Calculated results with some random noise added

crystal, case, method, complex binding energy for In(Ga)[0] + N(O)[0] ⇌ (In(Ga)-N(O))[0] (positive means attraction) [eV]
beta-Ga2O3, (In(Ga)–N(O)) defect complex, approximate HSE06 hybrid DFT, 0.08